A fitted model's guesses for real and hypothetical materials (not first-principles results).

Q: What does ML-r2SCAN+rVV10 give for hexagonal NiAs (10-10)/orthorhombic Bi2O2S (110) (remark: this method failed a lab check)?
A: The ideal work of separation is 0.52 J m⁻².

Q: What does an ML model of a dielectric-dependent hybrid + SOC give for a SrHf0.5Ti0.5O3/K0.5Na0.5SbO3 heterostructure (substrate: LaAl0.75Sc0.25O3(001)) (remark: this method failed a lab check)?
A: The band offset VBM(SrHf0.5Ti0.5O3) − VBM(K0.5Na0.5SbO3) is 0.64 eV.

Task: estimate the ML-r2SCAN+rVV10 result for ordered Mg0.75Zn0.25Te (P-43m, cubic) (temperature: 300).
Answer: r2SCAN-BTE orientationally averaged lattice thermal conductivity at room temperature in the isotopically pure limit 11.7 W/mK

Task: estimate the ML-r2SCAN on a learned potential's paths result for migration of the oxygen vacancy in Ba3ZrGa12O23 (barium zirconium gallium oxide) (P2_12_12, orthorhombic) (ion charge: -2, path: the easiest).
Answer: migration barrier 0.71 eV